Properties predicted by machine learning for real and hypothetical materials (not simulated directly):

crystal; space group; theory; remark; result
Hf6Mn4Al5Si15Ni20; No. 87; ML-r²SCAN; -; bulk modulus B0 175 GPa
Sc2HfGe4Se9; No. 2; ML-r2SCAN+rVV10; -; hole effective mass 0.59 m_e
CaLa3Ge2Pt10; No. 1; ML-r²SCAN; -; bulk modulus B0 133 GPa
La4Ge2Pt10Au; No. 189; ML-r²SCAN; -; formation energy per atom -1.02 eV/atom
Se49Sb33Al18 glass; -; ML-r2SCAN+rVV10; a learned potential made the glass; material density 4.82 g cm⁻³
AgBiOTe; Pcca; ML-r²SCAN; -; electron effective mass m* 0.28 m_e
Mg3BiSb5Se6Te6 (110) surface; No. 8; ML-r²SCAN; -; surface energy 0.26 J/m²
MgScGaS4; Pnma; ML-r²SCAN; -; electron effective mass m* 1.01 m_e
BaZrPb2S5; No. 76; ML-r2SCAN+rVV10; -; predicted VBM–CBM gap 1.64 eV
ML PdSe2 supported on PdBi2; -; ML-r2SCAN+rVV10 with HSE06 band edges; this method failed a lab check; Schottky barrier Φn 0.62 eV
NbTa2; No. 139; ML-PBEsol; -; resistivity ρ at 300 K 13.5 μΩ-cm
AlSb0.375As0.625/Ga0.25Al0.75Sb heterostructure, coherently strained to (110)-oriented GaAs; -; ML-HSE06 + SOC; this method failed a lab check; conduction band lineup (Al0.75Ga0.25Sb measured from AlAs0.625Sb0.375) -0.03 eV